A fitted model's guesses for possibly hypothetical materials

We ran ML-r2SCAN+U+rVV10 on triclinic Cd5O20Te3W2 (P-1) and found that its mean electron effective mass is 0.41 m_e.
When orthorhombic ClInS (Pmmn) is calculated with ML-r2SCAN+rVV10, the mean electron effective mass is 0.32 m_e.
When orthorhombic Mg2P2Zn (Ibca) is calculated with ML-r2SCAN, the mean electron effective mass is 0.34 m_e.
We ran ML-r2SCAN+U on rhombohedral Mo31O48V (R3) and found that its mean electron effective mass is 12.6 m_e.
When aluminate sodalite Al6Ca4O16W (I-43m) is calculated with ML-r2SCAN, the mean electron effective mass is 0.57 m_e.
We ran ML-r2SCAN+rVV10 on orthorhombic B2Ce6Cs6P2S23 (Cmce) and found that its mean electron effective mass is 37 m_e.
When monoclinic SSc2Te2 (C2/m) is calculated with ML-r2SCAN+rVV10, the mean electron effective mass is 0.59 m_e.
When monoclinic AgGaS3Ti (P2_1/m) is calculated with ML-r2SCAN, the mean electron effective mass is 1.15 m_e.
When tetragonal Ge4Sb16Si3SnZn8 (P4_2nm) is calculated with ML-r2SCAN+rVV10, the mean electron effective mass is 0.184 m_e.
When monoclinic As4MnO12 (P2/m) is calculated with ML-r2SCAN+U, the mean electron effective mass is 4.6 m_e.
We ran ML-r2SCAN+U on In2Ta6VCl18 (R-3) and found that its mean electron effective mass is 15.4 m_e.
We ran ML-r2SCAN+U on monoclinic Al3F29Ga3OV6 (Cc) and found that its mean electron effective mass is 6.6 m_e.
We ran ML-r2SCAN on monoclinic CeK2O4Sr (P2/m) and found that its mean electron effective mass is 33 m_e.
We ran ML-r2SCAN on AuPF6 (Fm-3m) and found that its mean electron effective mass is 0.65 m_e.
When Rb3ZrRuSe5 (C2/m) is calculated with ML-r2SCAN+rVV10, the mean electron effective mass is 3.8 m_e.
When monoclinic Sr2(C4O4)2(C2O4)·4H2O (P2_1/c) is calculated with ML-r2SCAN+rVV10, the mean electron effective mass is 4.5 m_e.